Estimated by a model fitted to DFT

Compound, Functional, Remark, Result
film of hexagonal NbN(10-11) on orthorhombic Cu2GeTe3(010), ML-estimated r2SCAN+rVV10, -, work of separation (WoS) 2.09 J/m^2
film of orthorhombic Ca3VN3(100) on trigonal Ge2Sb2Te5(0001), ML-estimated r2SCAN+rVV10, -, work of separation (WoS) 0.77 J/m^2
film of monoclinic Ta2Se3(10-1) on cubic YZn(110), ML-estimated r2SCAN+rVV10, -, work of separation (WoS) 1.68 J/m^2
film of TiSi2(010) (Fddd) on rhombohedral BaSnF6(11-20), ML-estimated r2SCAN+rVV10, this method failed a lab check: work of separation, work of separation (WoS) 0.64 J/m^2
film of cubic Fe(110) on cubic AgSbF6(110), ML-estimated r2SCAN+rVV10, this method failed a lab check: work of separation, work of separation (WoS) 1.16 J/m^2
Pm-3m RuAl(111) on P-421c Pd4S(110), ML-estimated r2SCAN+rVV10, -, work of separation (WoS) 4.57 J/m^2
Pnma MoGe2(001) on Fm-3m Rb2PtCl6(111), ML-estimated r2SCAN+rVV10, this method failed a lab check: work of separation, work of separation (WoS) 0.95 J/m^2
film of γ′-Cu3Al(021) on orthorhombic Pd7Se4(110), ML-estimated r2SCAN+rVV10, -, work of separation (WoS) 2.51 J/m^2
film of cubic TaIr3(100) on half-Heusler VFeSb(100), ML-estimated r2SCAN+rVV10, this method failed a lab check: work of separation, work of separation (WoS) 4.55 J/m^2
film of fcc Ag(111) on cubic TiCoSb(100), ML-estimated r2SCAN+rVV10, this method failed a lab check: work of separation, work of separation (WoS) 1.84 J/m^2
film of D022 NbGa3(001) on cubic LaRh2(110), ML-estimated r2SCAN+rVV10, -, work of separation (WoS) 3.23 J/m^2
film of rock-salt NdS(100) on α-Ga(111), ML-estimated r2SCAN+rVV10, -, work of separation (WoS) 1.28 J/m^2
Na(110)–HfSi2(111) interface, ML-estimated r2SCAN+rVV10, "this method has passed no lab check, and failed one on pairs that react", interfacial cleavage energy 1.24 J/m^2
Pm-3n V3Sn(110) on I4/mmm TiAl3(101), ML-estimated r2SCAN+rVV10, -, work of separation (WoS) 4.48 J/m^2
Fm-3m TbN(100) on P-4m2 Si3Ge(110) [diamond structure (100)], ML-estimated r2SCAN+rVV10, -, work of separation (WoS) 1.79 J/m^2
film of cubic Cu3TaS4(110) on cubic Na2Se(110), ML-estimated r2SCAN+rVV10, -, work of separation (WoS) 0.71 J/m^2
film of pyroxene-type BiGaO3(010) on palmierite-type Sr3V2O8(0001), ML-estimated r2SCAN+rVV10, -, work of separation (WoS) 0.81 J/m^2
film of cubic MgPd(111) on rhombohedral RbHoS2(0001), ML-estimated r2SCAN+rVV10, this method failed a lab check: work of separation, work of separation (WoS) 0.43 J/m^2
film of cubic LaMg(110) on cubic NbC(100), ML-estimated r2SCAN+rVV10, -, work of separation (WoS) 2.13 J/m^2
film of FeB-type ZrGe(001) on cubic FeNi3(100), ML-estimated r2SCAN+rVV10, -, work of separation (WoS) 3.31 J/m^2
R-3 BaSnF6(01-12) on I4/mmm Ba4Sb2O(001), ML-estimated r2SCAN+rVV10, -, work of separation (WoS) 0.47 J/m^2
film of tetragonal Ta2Ni(101) on tetragonal CuAl2(101), ML-estimated r2SCAN+rVV10, -, work of separation (WoS) 4.8 J/m^2
P41212 Ti5Si4(001) on Fm-3m CaO(100), ML-estimated r2SCAN+rVV10, this method failed a lab check: work of separation, work of separation (WoS) 1.41 J/m^2
Cu(001)–tungsten carbide-structured TaN(10−10) interface, ML-estimated r2SCAN+rVV10, "this method has passed no lab check, and failed one on pairs that react", interfacial cleavage energy 2.13 J/m^2